Ag2Ca4O7 in P2_1/c was studied in ML-r2SCAN+U and HSE06, where its static dielectric constant equals 14.8.
Within ML-r2SCAN and HSE06, Gd3MnS7Sb in P6_3 is found to have a static dielectric constant of 20.0.
CrHf6TaO16 in C2/m was studied in ML-r2SCAN+U, with PBEsol+U's ε∞, where its static dielectric constant equals 23.9.
Within ML-r2SCAN, Ac2AlCu6O12Sc3 in Pbcn is found to have a static dielectric constant of 14.7.
Within ML-r2SCAN, Be8H32Mg7Sr in C2/c is found to have a static dielectric constant of 10.3.
Mg2S3Zn in Cc was studied in ML-r2SCAN+rVV10, where its static dielectric constant equals 7.0.
LuMg3N3 in P6_3/mmc was studied in ML-HSE06, where its static dielectric constant equals 21.0.
MnS2 (manganese disulfide) in C2 was studied in ML-r2SCAN and r2SCAN+rVV10, where its static dielectric constant equals 17.6.
Within ML-r2SCAN, Ba3GeO in Pnma is found to have a static dielectric constant of 36.1.
Within ML-r2SCANh, Ge2MgO6Sr in C2/c is found to have a static dielectric constant of 8.8.
Within ML-r2SCAN+U and HSE06, Zn2VO(AsO4)2 in I4cm is found to have a static dielectric constant of 7.0.
Within ML-r2SCAN, with HSE06's ε∞, InO3Tl3 in P2_1/m is found to have a static dielectric constant of 25.9.
In4Cu4SiSnO12 in P1 was studied in ML-r2SCAN, where its static dielectric constant equals 11.8.
Cu2O4Zn in I4_1/amd was studied in ML-r2SCAN, where its static dielectric constant equals 11.4.
Cd4HgSe5 in Cmc2_1 was studied in ML-r2SCAN, where its static dielectric constant equals 12.1.
Within ML-r2SCAN, Mg2O6VW in P1 is found to have a static dielectric constant of 19.8.
Within ML-r2SCAN, Cr3Na2O24Si3Sn4 in P1 is found to have a static dielectric constant of 8.9.
CsAgF4 (cesium tetrafluoroargentate(III)) in I4/mcm was studied in ML-r2SCAN, where its static dielectric constant equals 4.85.
Ni2FeCr3O8 in R-3m was studied in ML-r2SCAN+U, with HSE06's ε∞, where its static dielectric constant equals 10.7.
MgOSrTe in P3m1 was studied in ML-r2SCAN and HSE06, where its static dielectric constant equals 10.0.
Within ML-r2SCAN, As2CsO7RbSr in P-1 is found to have a static dielectric constant of 7.7.
Within ML-r2SCAN and HSE06, Cu2O5Se in C2/m is found to have a static dielectric constant of 8.5.
Within ML-r2SCAN, FrRb5F6 in C2/m is found to have a static dielectric constant of 7.5.
BeCr2O7 in P2_1 was studied in ML-r2SCAN, where its static dielectric constant equals 5.78.